Machine-learning estimates, not calculations

{"formula": "diamond-cubic Ge", "case": "defect pair of a substitutional B impurity and Be in an interstitial position (B_{Ge}–Be_{i})", "xc": "ML-predicted HSE06 hybrid DFT", "binding energy E_b for Fermi energy at the valence band edge (energy cost of separating the pair) [eV]": 0.78}
{"formula": "rhombohedral LaAlO3", "case": "defect pair of Si substituting for O and Zr substituting for La (Si_{O}–Zr_{La})", "xc": "ML-estimated HSE06 hybrid DFT", "binding energy E_b for Fermi energy at mid-gap (energy cost of separating the pair) [eV]": 0.92}
{"formula": "InGaZnO4", "sg": "P2/m, No. 10", "case": "defect pair of antisite Zn on the Ga sublattice and Cr in an interstitial position (Zn_{Ga}–Cr_{i}), an ordered alloy", "xc": "estimated HSE06 hybrid DFT", "binding energy E_b for Fermi energy at mid-gap (energy cost of separating the pair) [eV]": 1.53}
{"formula": "bixbyite In2O3", "sg": "Ia-3, No. 206", "case": "defect pair of C substituting for O and Li in an interstitial position (C_{O}–Li_{i})", "xc": "surrogate HSE06 hybrid DFT", "binding energy E_b for C_{O}²⁺ + Li_{i}⁺ -> (C_{O}–Li_{i})³⁺ (energy cost of separating the pair) [eV]": -0.47}